A fitted model's guesses for known or invented materials (not calculations)

ML-DFT (r2SCAN) run on Sc2TiRh3 (Cmmm) finished: ρ0λ product = 10.6 ×10⁻¹⁶ Ω m²
ML-DFT (r2SCAN) run on Al4ScZn5 (P4/mmm) finished: ρ0λ product = 12.8 ×10⁻¹⁶ Ω m²
ML-DFT (r2SCAN) run on NiRh4In5 (P4/mmm) finished: ρ0λ product = 14.5 ×10⁻¹⁶ Ω m²
ML-DFT (r2SCAN) run on MgAuPo (F-43m) finished: ρ0λ product = 21.2 ×10⁻¹⁶ Ω m²
ML-DFT (r2SCAN) run on Sc2Co5InSi2 (P4/mbm) finished: ρ0λ product = 29.0 ×10⁻¹⁶ Ω m²
ML-DFT (r2SCAN) run on NbP3C8 (Cmmm) finished: ρ0λ product = 34.6 ×10⁻¹⁶ Ω m²
ML-DFT (r2SCAN) run on Sr2Pt3In (R-3m) finished: ρ0λ product = 16.8 ×10⁻¹⁶ Ω m²
ML-DFT (r2SCAN) run on Sc3Rh2Ge3 (Cmcm) finished: ρ0λ product = 24.8 ×10⁻¹⁶ Ω m²
ML-DFT (r2SCAN) run on FeAl2Pt (P4/mmm) finished: ρ0λ product = 15.0 ×10⁻¹⁶ Ω m²
ML-DFT (r2SCAN) run on Ni5Ag4Zn (P4/mmm) finished: ρ0λ product = 9.4 ×10⁻¹⁶ Ω m²
ML-DFT (r2SCAN) run on Pd3Cu4 (I4/mmm) finished: ρ0λ product = 10.0 ×10⁻¹⁶ Ω m²
ML-r²SCAN+rVV10 run on La5In2As2 (Cmce) finished: ρ0λ product = 45.9 ×10⁻¹⁶ Ω m²
ML-DFT (r2SCAN) run on Sn2Zn (C2/m) finished: ρ0λ product = 16.1 ×10⁻¹⁶ Ω m²
ML-DFT (r2SCAN) run on La6CoPd3 (P21/c) finished: ρ0λ product = 32.7 ×10⁻¹⁶ Ω m²
ML-r²SCAN+rVV10 run on Na3Br (P4/mmm) finished: ρ0λ product = 30.0 ×10⁻¹⁶ Ω m²
ML-DFT (r2SCAN) run on Mn3TaC2As2 (P3m1) finished: ρ0λ product = 22.5 ×10⁻¹⁶ Ω m²